ML estimates for known or invented materials (not first-principles results)

Co2PbZr2 (Cmmm, #65) was studied in ML-r2SCAN, where its bulk modulus K equals 111 GPa.
amorphous Te77Sr23 oxide was studied in ML-r2SCAN+rVV10 (remark: a learned potential made the glass), where its mass density equals 5.28 g/cm3.
Within ML-r2SCAN with hybrid band edges, a-Zr0.9P0.1O2.05 on top of 4H-SiC (remark: a learned potential made the glass; this method failed a lab check) is found to have a conduction band offset (Zr0.9P0.1O2.05 relative to 4H-SiC) of 0.58 eV.
Within ML-r2SCAN+U+rVV10, FeO6Sc2Y (P-1, #2) is found to have an estimated band gap of 2.65 eV.
the GeO2(0001) (quartz type)–Ag(001) interface was studied in ML-r2SCAN+rVV10 with HSE06 band edges, where its electron injection barrier equals 0.22 eV.
Within ML-r2SCAN, AlGeN3Zn (P21, #4) (temperature: 300) is found to have an average lattice thermal conductivity κL at 300 K without isotope scattering (Boltzmann transport equation, r2SCAN) of 71 W/(m·K).
Al3As4Y (R3m, #160) was studied in ML-r2SCAN+rVV10, where its formation energy from the elements equals -0.71 eV/atom.
The (110) surface of NbRh2Be (Fm-3m) was studied in an ML model of the study of adsorption in HSE06+D4 (starting from r2SCAN's structures), where its H adsorption energy (HSE06+D4) equals -0.88 eV.
Within ML-r2SCAN+rVV10, Ca4Te2SeS (P2/m) is found to have an electron effective mass m* of 0.41 m0.
Within ML-r2SCAN, a neutral La vacancy in LaP (Fm-3m) (La-rich) is found to have a defect formation energy of 7.23 eV.
Within ML-r2SCAN with HSE06 band edges, FeAl on GaN(000-1) (remark: this method failed a lab check) is found to have an electron injection barrier of 0.28 eV.
RbMnO2 (P-1) was studied in ML-PBEsol+U (remark: without LO-TO splitting), where its highest Γ-point phonon frequency equals 655 cm⁻¹.